# Neural-network predictions (not simulated directly)

Within ML-hybrid DFT (HSE06), the MoFeO4F(13-2) surface (space group C2/m) (from the bulk band edges) is found to have an ionization potential of 9.8 eV.
Within ML-DFT (r2SCAN), the Y2S2GeN2(10-10) surface (space group P63/mmc) (from the bulk band edges) is found to have an ionization potential of 5.4 eV.
The (010) surface of CoFeO(VO4) (space group Pnma) (from the bulk band edges) was studied in ML-hybrid DFT (HSE06), where its ionization potential equals 7.3 eV.
Within ML-r2SCAN+rVV10, the MgNa2Cl4(211) surface (space group Fd-3m) (from the bulk band edges) is found to have an ionization potential of 7.9 eV.
Within ML-hybrid DFT (HSE06), the PrTlTe2O8(100) surface (space group P4/nnc) (from the bulk band edges) (remark: 4f levels left out) is found to have an ionization potential of 7.9 eV.
The (101) surface of Lu2Si2O7 (space group Pnma) (from the bulk band edges) was studied in ML-hybrid DFT (HSE06), where its ionization potential equals 8.1 eV.
the PtSeO3(100) surface (space group P21/m) (from the bulk band edges) was studied in ML-hybrid DFT (HSE06), where its ionization potential equals 6.0 eV.
Within ML-hybrid DFT (HSE06), the wurtzite-derived WZn3N4(010) surface (from the bulk band edges) is found to have an ionization potential of 6.2 eV.
Within ML-hybrid DFT (HSE06), the PbMgC2O6(11-20) surface (space group R-3) (from the bulk band edges) is found to have an ionization potential of 7.7 eV.
Within ML-r2SCAN+U, the WZrSr2O6(001) surface (space group P21/c) (from the bulk band edges) is found to have an ionization potential of 2.7 eV.
the SnBa7Te8(110) surface (space group Fm-3m) (from the bulk band edges) was studied in ML-hybrid DFT (HSE06), where its ionization potential equals 4.7 eV.
the Sr7ZrB6O18(0001) surface (space group R-3) (from the bulk band edges) was studied in ML-DFT (r2SCAN), where its ionization potential equals 5.4 eV.